Task: estimate the ML-r2SCAN with HSE06 band edges result for Au2Ga on InAlAs2(110) (remark: this method failed a lab check).
Answer: electron Schottky barrier 0.75 eV

Q: What does ML-r²SCAN give for CrPd2MgSr2 in Ibam, no. 72?
A: The intraband plasma frequency is 2.57 eV.